# A fitted model's guesses for materials that may not exist

With ML-r2SCAN, we obtain for the a-SiO₂/a-HfO₂ heterostructure with a ternary oxide interlayer of 50 cation% Sn and 50 cation% Be (remark: a learned potential made the glass; this method failed a lab check; the HfO2 is largely crystalline) a threshold shift of 0.026 V. With ML-r2SCAN+rVV10 with HSE06 band edges, we obtain for 1L-h-BN/NiSn₂(110) (remark: this method failed a lab check) an electron barrier of 3.07 eV. Calculations on ordered K₀.₇₅Na₀.₂₅Fe₂BrO₂ (P1) with ML-r2SCAN+rVV10 yield a shear modulus of 15.5 GPa. With ML-r2SCAN, we obtain for Y₃NiIn₃Au₂ (P-62m) a bulk modulus of 93 GPa. Calculations on In at the Cd position in ordered CdSn₀.₅Ge₀.₅As₂ (I-4) with ML-r2SCAN with HSE06 band edges (remark: further charges may be stable) yield a transition level above valence band (0/-1) of 0.81 eV. With ML-r2SCAN+rVV10, we obtain for BL NiC₂N₂Se₂ (remark: this method failed a lab check) a work of separation of 0.231 J/m². With ML-r2SCAN+rVV10, we obtain for C30H28N2O4S4 (P-1) an electron effective mass of 5.0 m_e. Calculations on H in an interstitial position in CrW₃O₁₂ (P1) (at the defect's most favorable μ limit) with ML-r2SCAN with HSE06 band edges (remark: further charges may be stable) yield a formation energy with Fermi level in mid gap of -0.75 eV. Calculations on P63/mmc Zr3Al3C5(0001) on P41212 TeO2(101) with ML-r2SCAN+rVV10 with HSE06 band edges (remark: this method failed a lab check) yield an electron barrier of 1.41 eV. Calculations on cubic LaAlO₃(110) covered by cubic SrPd₂(100) with ML-r2SCAN+rVV10 with HSE06 band edges (remark: this method failed a lab check) yield an electron barrier of 1.04 eV. Calculations on PdCoO2 on CdZnTe2(001) with ML-r2SCAN with HSE06 band edges (remark: this method failed a lab check) yield an electron barrier of 0.98 eV. With an ML model of a dielectric-dependent hybrid+SOC, we obtain for the NaTaO₃/CaHfO₃ heterojunction (substrate: La₀.₅Bi₀.₅ScO₃(001)) (remark: this method failed a lab check) an electron barrier from the first layer into the second of 2.28 eV. With ML-HSE06, we obtain for O at the F position in RbPaF₆ (Cmme) (remark: further charges may be stable) a transition level above valence band (+1/0) of 1.83 eV. Calculations on InF₅ (110) (C2/c) (from the bulk band edges) with ML-r2SCAN+rVV10 yield an ionization potential of 10.82 eV. Calculations on the (101) surface of V4Nb3WSi16 (P222) with ML-RPBE yield an adsorption energy of H by RPBE of -0.22 eV. With ML-r2SCAN+U, we obtain for C₅H₈N₆O (10-2) (P2₁) an ionization potential of 6.22 eV. With ML-r2SCAN+rVV10, we obtain for MgZnSe2 (P-4m2) (remark: without LO-TO splitting) a highest zone-center phonon of 304 cm-1. With ML-r2SCAN, we obtain for Ra₂Mg₃O₅ (Pmmn) an estimated band gap of 3.13 eV. With ML-r2SCAN+U+rVV10, we obtain for Cu₃ZrO₅ (Pc) an estimated band gap of 1.12 eV. Calculations on TlCd4O5 (R-3m) with ML-r2SCAN yield an estimated band gap of 0.00 eV. Calculations on rhombohedral GeSb₂Te₄(0001) on orthorhombic BiVO₄(010) with ML-r2SCAN+rVV10 (remark: this method failed a lab check) yield a work of separation of 0.30 J/m². With ML-DD-RSH-CAM, we obtain for H in an interstitial position in NbSeCl₃ (P2/c) (remark: further charges may be stable) a transition level above valence band (+1/0) of 1.15 eV. With ML-r2SCAN+rVV10, we obtain for Ga₅As₃S₃ (010) (Pmc2₁) a surface energy of 0.66 J/m2. Calculations on CaS₂ (calcium disulfide) (Cc) (temperature: 300 K) with ML-r2SCAN yield an isotopically pure lattice thermal conductivity of 2.90 W/(m K). With ML-HSE06, we obtain for K₃Cu₅Se₅ (P-6) an estimated band gap of 0.00 eV. Calculations on a-Na₀.₇₄Hf₀.₂₆O₀.₃₆N₀.₃₆ with ML-r2SCAN (remark: a learned potential made the glass) yield a static dielectric constant of 11.9. With ML-DD-RSH-CAM, we obtain for Br at the Se position in ordered Mg₀.₂₅Cd₀.₂₅Zn₀.₅Se (I-42m) (remark: further charges may be stable) a transition level above valence band (+1/0) of 3.06 eV. Calculations on the Sr₀.₅Ba₀.₅ZrO₃/LaY₀.₇₅Al₀.₂₅O₃ heterojunction (substrate: GdScO₃(001)) with an ML model of a dielectric-dependent hybrid+SOC (remark: this method failed a lab check) yield an electron barrier from the first layer into the second of 1.73 eV. Calculations on GeO (germanium monoxide) (P2₁2₁2₁) with ML-r2SCAN yield an electronic permittivity of 6.70. With ML-r2SCAN, we obtain for Fr₂Li₂As₂Se₆ (Pm) an estimated band gap of 1.49 eV. Calculations on I in W at 550 K with ML-r2SCAN yield a free energy of segregation to grain boundaries of -2.37 eV. Calculations on cubic PbS(100)/rhombohedral RbLuSe₂(10-14) with ML-r2SCAN+rVV10 with HSE06 band edges yield a valence offset (film less substrate) of 0.59 eV.